| compound | space group | case | functional | remark | result |
|---|---|---|---|---|---|
| monoclinic C14H19ReO | P21/m | - | ML-r²SCAN+rVV10 | - | hole density-of-states effective mass 12 m_e |
| C13H8Br2ClNO | P-1 | - | ML-r²SCAN+rVV10 | - | gap to the next-higher conduction band 0.1 eV |
| orthorhombic Ca2SnTe3 | Immm | - | ML-HSE06 | - | predicted smallest same-k valence-to-conduction gap with SOC 1.5 eV |
| monoclinic SrNbF7 | P21/m | - | ML-r²SCAN | - | vib. free energy (1000 K) -279 meV/atom |
| tetragonal CrPd5Se | P4/mmm | - | ML-r²SCAN | - | C44 55 GPa |
| orthorhombic Co3Ti | Pmmn | - | ML-r²SCAN | - | hyperbolic window width 0.00 eV |
| hexagonal Ca3Ga4Si2 | P-62m | - | ML-r²SCAN | - | resistivity–mean free path product along the best axis 18 ×10⁻¹⁶ Ω m² |
| Mg4ZnO5 | C2/m | F on O's site | ML-HSE06 | further charges may be stable | E_c − ε(0/+) 0.1 eV |
| La2In5 | P4/mbm | - | ML-r²SCAN | - | D_calc 7.1 g/cc |
| triclinic K2Y4Tl6Bi4Se15 | P-1 | - | ML-r²SCAN + spin-orbit coupling | - | bandgap (r2SCAN, SOC included) 0.8 eV |
| orthorhombic Pr3O4I | Cmcm | - | ML-r²SCAN | - | C66 24 GPa |
| Hf2IrTe2 | R-3m | - | ML-r²SCAN | - | Im ε_inter at ħω = 0.75 eV 11 |